Estimated by a model fitted to DFT

Pm-3m ZrRh3(111) on R-3m Y2C(0001) by estimated r2SCAN+rVV10 => work of separation 3.51 J/m²
Sr$_{2}$Ta$_{2}$O$_{7}$(010)/AlP(100) by estimated r2SCAN+rVV10 => work of separation 1.1 J/m²